# Learned estimates of DFT results for possibly hypothetical materials (not first-principles results)

crystal  symmetry  system  method  remark  result
Hf$_{0.9}$Ge$_{0.1}$O$_{1.9}$/InGaAs$_{2}$  -  -  ML-r2SCAN with hybrid band edges  a learned potential made the glass; this method failed a lab check  electron barrier height 2.83 eV
amorphous Ge$_{15}$Si$_{15}$Se$_{17}$S$_{53}$  -  -  ML-r2SCAN+rVV10  a learned potential made the glass  per-atom formation energy -0.38 eV/atom
YCu$_{2}$Se$_{4}$  I$\bar{4}$3m, #217  neutral Cu monovacancy (V$_\text{Cu}$), Cu-rich  ML-DFT-r2SCAN  -  ΔE$_{f}$ 0.85 eV
U$_{2}$CaSr$_{3}$N$_{6}$  C2/m, #12  -  ML-DFT-r2SCAN  without LO-TO splitting  highest optical phonon frequency at Γ 591 cm^-1